Estimated by a model fitted to DFT

ML-r2SCAN+rVV10 run on Pm-3m FeNi3(110) on P42/nmc HfO2(100) (remark: this method failed a lab check: work of separation) finished: ideal work of separation = 2.53 J/m²
ML-r2SCAN+rVV10 run on cubic InP(110) covered by TiSi2(001) [Fddd] (remark: this method failed a lab check: work of separation) finished: ideal work of separation = 1.51 J/m²
ML-r2SCAN+rVV10 run on rhombohedral RbPrSe2(0001) covered by cubic BP(100) finished: ideal work of separation = 0.49 J/m²
ML-r2SCAN+rVV10 run on bcc Mo(100) covered by hexagonal CuS(0001) finished: ideal work of separation = 3.9 J/m²
ML-r2SCAN+rVV10 run on Im-3m Cr(100) on P-3m1 La2O3(01-11) (remark: this method failed a lab check: work of separation) finished: ideal work of separation = 1.19 J/m²
ML-r2SCAN+rVV10 run on tetragonal Sn(101) covered by D0a TaNi3(100) finished: ideal work of separation = 2.85 J/m²
ML-r2SCAN+rVV10 run on Cmc21 Si2N2O(110) on R-3c ScBO3(10-11) finished: ideal work of separation = 1.83 J/m²
ML-r2SCAN+rVV10 run on P63/mmc Re(0001) on P63/mmc Dy(0001) finished: ideal work of separation = 3.94 J/m²
ML-r2SCAN+rVV10 run on tetragonal W2B(001) covered by tetragonal Cr5B3(101) finished: ideal work of separation = 6.7 J/m²
ML-r2SCAN+rVV10 run on B2 YAg(110) covered by CsCl-type YbIn(111) finished: ideal work of separation = 2.06 J/m²
ML-r2SCAN+rVV10 run on ferroelectric orthorhombic ZrO2(110) covered by orthorhombic MgSiN2(010) finished: ideal work of separation = 2.38 J/m²
ML-r2SCAN+rVV10 run on tetragonal SnO2(101) covered by CrB-type TaB(111) (remark: this method failed a lab check: work of separation) finished: ideal work of separation = 3.01 J/m²
ML-r2SCAN+rVV10 run on tetragonal TiAlN2(001) [rock salt (100)] covered by hexagonal ScB2(10-11) finished: ideal work of separation = 2.62 J/m²
ML-r2SCAN+rVV10 run on La(111) on RuO2(110) (rutile structure) (remark: this method has passed no lab check, and failed one on pairs that react) finished: ideal work of separation = 4.7 J/m²
ML-r2SCAN+rVV10 run on orthorhombic MgSiN2(010) covered by monoclinic Ag2ZnSiO4(010) finished: ideal work of separation = 1.66 J/m²
ML-r2SCAN+rVV10 run on fluorite-type PtIn2(111) covered by orthorhombic V3B4(110) finished: ideal work of separation = 2.11 J/m²